Formula  Symmetry  Theory  Elastic constant (C66) [GPa]
TiV2S6  C2/m  ML-r2SCAN+rVV10  24.7
PtSrTe4  C2/m  ML-r2SCAN+rVV10  15.0
tetragonal Ti₂MoSn  No. 131  ML-r2SCAN meta-GGA  40.7
orthorhombic YScGa₄  No. 71  ML-r2SCAN meta-GGA  67.8
C9H7N7  Pmmn  ML-r2SCAN+rVV10  7.1
tetragonal Ba₂AlPd₇  No. 115  ML-r2SCAN meta-GGA  30.5
orthorhombic Rb₄TiSO₆  No. 64  ML-r2SCAN+U  13.2
anhydrous carnotite (KUVO₆)  -  ML-r2SCAN meta-GGA  18.1
monoclinic Sr₃TiTe₂O₉  No. 5  ML-r2SCAN+U and PBEsol+U  41.6
orthorhombic Ti₁₆Fe₈AgIr₇  No. 40  ML-r2SCAN meta-GGA  79.3
triclinic RbPoF₆  No. 2  ML-r2SCAN meta-GGA  7.9
monoclinic MgZnGa₄Se₄S₄  No. 10  ML-r2SCAN meta-GGA  28.5
ScTaNb4  C2/m  ML-r2SCAN meta-GGA  30.9
YLa5N6  C2/m  ML-r2SCAN meta-GGA  73.4
triclinic Sr₁₂Eu₈As₂P₃S₁₀  No. 2  ML-r2SCAN+rVV10  32.3
tetragonal Pd₅CdAs  No. 123  ML-r2SCAN meta-GGA  80.1